Estimated by a model fitted to DFT

With ML-estimated r2SCAN+rVV10, we obtain for LaAlO3(110) (Pm-3m)/BaSb2O6(10-12) (P-31m) a work of separation (WoS) of 1.63 J/m².

Calculations on W(100) (Im-3m)/B6As(01-12) (R-3m) with ML-estimated r2SCAN+rVV10 (remark: this method failed a lab check: work of separation) yield a work of separation (WoS) of 4 J/m².